ML estimates for possibly hypothetical materials (not simulated directly):

Calculations on AgCdSb (space group #216) with ML-DFT-HSE06 yield a predicted SOC-corrected band gap of 0.00 eV.